These calculated values have been blurred a little, so none is exact

4H-SiC (P63mc), Cl on C's site next to P on Si's site by approximate hybrid DFT (HSE06) -> E_bind (isolated defects minus complex) for neutral pair from neutral constituents 1.88 eV
zincite (ZnO), pair made of a Zn vacancy and an Ag dopant on a Zn site by approximate hybrid DFT (HSE06) -> E_bind (isolated defects minus complex) for Ag_Zn⁻ + V_Zn²⁻ ⇌ (Ag_Zn–V_Zn)³⁻ -1.03 eV
ZB GaAs, pair made of a Ga antisite on the As site and a Be dopant on a Ga site by approximate hybrid DFT (HSE06) -> E_bind (isolated defects minus complex) for neutral pair from neutral constituents 0.75 eV
alpha-Al₂O₃ (R-3c), pair made of a C dopant on an Al site and a C dopant on an Al site by approximate hybrid DFT (HSE06) -> E_bind (isolated defects minus complex) for C_Al⁻ + C_Al⁻ ⇌ (C_Al–C_Al)²⁻ 4.75 eV
bixbyite In2O3 (Ia-3), N on O's site next to Sn on In's site by approximate hybrid DFT (HSE06) -> E_bind (isolated defects minus complex) for N_O⁻ + Sn_In⁺ ⇌ (N_O–Sn_In)⁰ 0.29 eV
monoclinic HfO₂, pair made of an interstitial Li atom and an In dopant on a Hf site by approximate hybrid DFT (HSE06) -> E_bind (isolated defects minus complex) for neutral pair from neutral constituents 5.25 eV
cubic Y2O3 (Ia-3), Si on Y's site next to Si on Y's site by approximate hybrid DFT (HSE06) -> E_bind (isolated defects minus complex) for Si_Y⁺ + Si_Y²⁺ ⇌ (Si_Y–Si_Y)³⁺ 0.36 eV
HfZrO4 (Pc), interstitial H next to interstitial O, an ordered alloy by approximate hybrid DFT (HSE06) -> E_bind (isolated defects minus complex) for Hᵢ⁺ + Oᵢ⁰ ⇌ (Hᵢ–Oᵢ)⁺ 0.02 eV
β-Ga2O3 (C2/m), Cl on O's site next to Fe on Ga's site by approximate hybrid DFT (HSE06) -> E_bind (isolated defects minus complex) for Cl_O⁺ + Fe_Ga⁻ ⇌ (Cl_O–Fe_Ga)⁰ 0.44 eV
m-ZrO₂, pair made of an Y dopant on a Zr site and a Mg dopant on a Zr site by approximate hybrid DFT (HSE06) -> E_bind (isolated defects minus complex) for neutral pair from neutral constituents 0.23 eV
2H-MoS2 (P63/mmc), vacancy of Mo next to a vacancy of S by approximate hybrid DFT (HSE06) -> E_bind (isolated defects minus complex) for neutral pair from neutral constituents 2.2 eV
diamond cubic Si (Fd-3m), B on Si's site next to interstitial Co by approximate hybrid DFT (HSE06) -> E_bind (isolated defects minus complex) for B_Si⁻ + Coᵢ⁺ ⇌ (B_Si–Coᵢ)⁰ 0.57 eV
alpha-quartz SiO₂ (P3₂21), pair made of a Mg dopant on a Si site and a F dopant on an O site by approximate hybrid DFT (HSE06) -> E_bind (isolated defects minus complex) for F_O⁺ + Mg_Si²⁻ ⇌ (F_O–Mg_Si)⁻ 4.68 eV
wurtzite AlN (P6₃mc), pair made of a N self-interstitial and a Hf dopant on an Al site by approximate hybrid DFT (HSE06) -> E_bind (isolated defects minus complex) for Hf_Al⁺ + Nᵢ³⁻ ⇌ (Hf_Al–Nᵢ)²⁻ 2.86 eV
rhombohedral LaAlO3 (R-3c), vacancy of Al next to a vacancy of O by approximate hybrid DFT (HSE06) -> E_bind (isolated defects minus complex) for V_Al³⁻ + V_O²⁺ ⇌ (V_Al–V_O)⁻ 2.05 eV
h-BN (P6₃/mmc), pair made of an interstitial H atom and a C dopant on a N site by approximate hybrid DFT (HSE06) -> E_bind (isolated defects minus complex) for p-type limit, EF = Ev 0.38 eV
zircon-type ZrSiO₄, pair made of an Y dopant on a Zr site and a N dopant on an O site by approximate hybrid DFT (HSE06) -> E_bind (isolated defects minus complex) for neutral pair from neutral constituents 0.96 eV
InGaZnO4 (P2/m), Sn on Ga's site next to Zn on Ga's site, an ordered alloy by approximate hybrid DFT (HSE06) -> E_bind (isolated defects minus complex) for n-type limit, EF = Ec 0.59 eV
β-Si₃N₄ (P6₃/m), pair made of an interstitial O atom and a Si vacancy by approximate hybrid DFT (HSE06) (remark: v_Si–O_i(0) can rearrange into a lower defect; v_Si–O_i can rearrange into a lower defect; v_Si can rearrange into a lower defect) -> E_bind (isolated defects minus complex) for V_Si⁰ + Oᵢ⁰ ⇌ (V_Si–Oᵢ)⁰ 2.84 eV
wurtzite GaN (P6₃mc), pair made of a Ga vacancy and an O dopant on a N site by approximate hybrid DFT (HSE06) -> E_bind (isolated defects minus complex) for O_N⁺ + V_Ga⁰ ⇌ (O_N–V_Ga)⁺ 1.41 eV
anatase (TiO₂), pair made of a Mg dopant on a Ti site and a F dopant on an O site by approximate hybrid DFT (HSE06) (remark: the host may rearrange around F_O–Mg_Ti(+1)) -> E_bind (isolated defects minus complex) for F_O⁺ + Mg_Ti⁰ ⇌ (F_O–Mg_Ti)⁺ 0.48 eV
Ge-I, pair made of an interstitial O atom and a substitutional Sn dopant by approximate hybrid DFT (HSE06) -> E_bind (isolated defects minus complex) for neutral pair from neutral constituents -0.46 eV
cubic AlAs, pair made of an As vacancy and a C dopant on an As site by approximate hybrid DFT (HSE06) -> E_bind (isolated defects minus complex) for C_As⁻ + V_As³⁺ ⇌ (C_As–V_As)²⁺ 0.94 eV
cubic Sc₂O₃ (Ia-3), pair made of a N dopant on an O site and a N dopant on an O site by approximate hybrid DFT (HSE06) -> E_bind (isolated defects minus complex) for N_O⁰ + N_O⁺ ⇌ (N_O–N_O)⁺ 3.17 eV
C (Fd-3m), pair made of a substitutional O dopant and a substitutional O dopant by approximate hybrid DFT (HSE06) -> E_bind (isolated defects minus complex) for O_C⁰ + O_C⁰ ⇌ (O_C–O_C)⁰ 4.71 eV
cassiterite (SnO₂), pair made of an interstitial H atom and an O vacancy by approximate hybrid DFT (HSE06) (remark: the atom fills the vacancy) -> E_bind (isolated defects minus complex) for V_O⁰ + Hᵢ⁺ ⇌ (V_O–Hᵢ)⁺ 0.63 eV
B1 MgO, pair made of a Ti dopant on a Mg site and a N dopant on an O site by approximate hybrid DFT (HSE06) -> E_bind (isolated defects minus complex) for N_O⁻ + Ti_Mg²⁺ ⇌ (N_O–Ti_Mg)⁺ 2.38 eV
alpha-CaF₂, pair made of an Y dopant on a Ca site and a Na dopant on a Ca site by approximate hybrid DFT (HSE06) -> E_bind (isolated defects minus complex) for neutral pair from neutral constituents 8.58 eV
zinc blende Si₀.₅Ge₀.₅, pair made of an interstitial H atom and a Ge vacancy, modeled as an ordered alloy by approximate hybrid DFT (HSE06) (remark: v_Ge–H_i(-2) can rearrange into a lower defect; v_Ge(-1) can rearrange into a lower defect) -> E_bind (isolated defects minus complex) for V_Ge⁻ + Hᵢ⁻ ⇌ (V_Ge–Hᵢ)²⁻ 2.19 eV
hexagonal GeO₂, pair made of an interstitial H atom and a Hf dopant on a Ge site by approximate hybrid DFT (HSE06) -> E_bind (isolated defects minus complex) for Hf_Ge⁰ + Hᵢ⁺ ⇌ (Hf_Ge–Hᵢ)⁺ 0.27 eV
c-BAs, boron–arsenic divacancy by approximate hybrid DFT (HSE06) (remark: v_As–v_B can rearrange into a lower defect; v_As(+1) can rearrange into a lower defect) -> E_bind (isolated defects minus complex) for V_As⁺ + V_B⁻ ⇌ (V_As–V_B)⁰ 2.18 eV